Estimates for ideal, clean interfaces

Pmmn TaNi3(001) on P4/nmm BiOI(001)
functional: surrogate r2SCAN+rVV10
remark: this method failed a lab check: work of separation
work of separation (WoS): 0.83 J m⁻²

orthorhombic perovskite BaPbO3(001)/orthorhombic LaOS(201) interface
functional: surrogate r2SCAN+rVV10
work of separation (WoS): 1.37 J m⁻²

hexagonal YSF(0001)/cubic Si(111) interface
functional: surrogate r2SCAN+rVV10
work of separation (WoS): 1.11 J m⁻²

Au(001) on Ti2N(110) (anti-rutile structure)
functional: surrogate r2SCAN+rVV10
remark: this method has passed no lab check, and failed one on pairs that react
interfacial cleavage energy: 3.56 J m⁻²

Fd-3m Bi2Ru2O7(111) on Pm-3m MgAg(111)
functional: surrogate r2SCAN+rVV10
work of separation (WoS): 2.61 J m⁻²

orthorhombic CoGe2(201)/rhombohedral Bi2Te3(0001) interface
functional: surrogate r2SCAN+rVV10
remark: this method failed a lab check: work of separation
work of separation (WoS): 0.65 J m⁻²

rhombohedral As(0001)/tetragonal TaO2(100) interface
functional: surrogate r2SCAN+rVV10
work of separation (WoS): 0.28 J m⁻²

CaF2-type NiSi2(111)/tetragonal Sn(101) interface
functional: surrogate r2SCAN+rVV10
work of separation (WoS): 1.44 J m⁻²